Surrogate-model predictions

formula	method	W_sep [J/m2]
hexagonal Zr5Ge3(10-10) on a L12 ScRh3(110) substrate	surrogate r2SCAN+rVV10	4.85